Surrogate-model predictions

| Formula | Method | Remark | Work of separation [J/m²] |
|---|---|---|---|
| Li$_{2}$Te (110) covered by Pt$_{2}$Si (112) | ML-estimated r2SCAN+rVV10 | this method failed a lab check: work of separation | 1.1 |
| AlB$_{2}$ (0001) covered by Ru (10$\bar{1}$1) | ML-estimated r2SCAN+rVV10 | - | 5.48 |